Approximate values from a learned model for known or invented materials.

compound & symmetry & functional & single-crystal elastic constant C44 [GPa] \\
\hline
ordered ScAl$_{0.5}$In$_{2.5}$ & I4/mmm, No. 139 & ML-r²SCAN & 37.0 \\
Zn$_3$AuCa$_2$ & P6$_3$/mmc, No. 194 & ML-r²SCAN & 31.6 \\